Machine-learning estimates, not calculations

* LaCuOSe(100) (P4/nmm) grown on Dy₂O₂Te(103) (I4/mmm): estimated r2SCAN+rVV10 work of separation 0.96 J m-2